Surrogate-model predictions

beta-Si3N4, complex of K incorporated on the Si sublattice and Sn incorporated on the Si sublattice (KSi–SnSi) by surrogate DFT-HSE06 (remark: shallow levels aren't counted) → acceptor ionization energy (−/0) 1.19 eV
monoclinic HfO2, complex of P incorporated on the Hf sublattice and Ta incorporated on the Hf sublattice (PHf–TaHf) by ML-predicted DFT-HSE06 (remark: shallow levels aren't counted) → (4−/3−) transition level above the valence band 5.6 eV
HfZrO4 (space group No. 7), complex of Sc incorporated on the Hf sublattice and a Zr vacancy defect (ScHf–VZr), ordered alloy phase by ML-DFT-HSE06 (remark: shallow levels aren't counted) → (5−/3−) transition level above the valence band 2.17 eV
ZnO, complex of Cu incorporated on the Zn sublattice and La incorporated on the Zn sublattice (CuZn–LaZn) by ML-predicted DFT-HSE06 (remark: shallow levels aren't counted) → (0/+) donor level above the valence band 2.23 eV